compound & symmetry & method & frequency of the most intense IR-active phonon [cm⁻¹] \\
\hline
Ni$_{2}$ScNbO$_{6}$ & R3c & ML-r2SCAN+U+rVV10 and HSE06 & 483 \\
LaGaN2 & P-1 & ML-r2SCAN & 355 \\
Ca$_{2}$In$_{2}$O$_{5}$ & Ima2 & ML-r2SCAN & 338 \\
La$_{2}$DyGaO$_{6}$ & P2$_{1}$/c & ML-r2SCAN+U and HSE06 & 295 \\
Na$_{6}$La$_{3}$Al$_{4}$In$_{3}$Se$_{18}$ & P2$_{1}$3 & ML-r2SCAN+rVV10 and r2SCAN & 317 \\
Ba4Mg2Ta3B3O18 & I4/m & ML-r2SCAN & 842 \\
GdBiTeAu2SeO12 & R3 & ML-r2SCAN+U and HSE06 & 524 \\
MoO$_{2}$F$_{2}$ (molybdenum dioxydifluoride) & Pmc2$_{1}$ & ML-r2SCAN+rVV10 and r2SCAN & 720 \\
Ca$_{3}$P$_{6}$O$_{6}$N$_{8}$ & P-3 & ML-r2SCAN & 996 \\
LiTlF$_{4}$ & I4/mcm & ML-r2SCAN & 369 \\
MgV$_{4}$Se$_{8}$ & Pm & ML-r2SCAN+U and HSE06 & 242 \\
Rb2CuCl4 & Cmce & ML-r2SCAN+rVV10 and HSE06 & 245 \\
K$_{6}$TaVBr$_{10}$ & P-3m1 & ML-r2SCAN+U+rVV10 and HSE06 & 175 \\
Sc$_{2}$SeO$_{6}$ & Pnnm & ML-r2SCAN & 445 \\
Ba$_{2}$Lu$_{2}$O$_{5}$ & Ima2 & ML-r2SCAN & 259 \\
Sc$_{2}$S$_{3}$ (discandium trisulfide) & P-31c & ML-r2SCAN+rVV10 and r2SCAN & 251 \\
Rb$_{2}$W$_{2}$O$_{7}$ (rubidium ditungstate) & C2/c & ML-r2SCAN & 712 \\
Ba$_{2}$SrLi$_{6}$Si$_{3}$ & P-43m & ML-r2SCAN & 230 \\
Na$_{2}$PbNi(NO$_{2}$)$_{6}$ & Fm-3 & ML-r2SCAN+U and HSE06 & 1352 \\
CaSeO4 & Pmn21 & ML-r2SCAN & 822 \\
MgTaPO$_{6}$ & P312 & ML-r2SCAN & 537 \\
K$_{3}$NaNi$_{4}$Si$_{4}$O$_{14}$ & P312 & ML-r2SCAN+U and HSE06 & 897 \\
alpha-sodium aluminum hexafluoride & - & ML-r2SCAN & 610 \\
Cs2PuBr6 & P-3m1 & ML-r2SCAN+rVV10 and HSE06 & 188 \\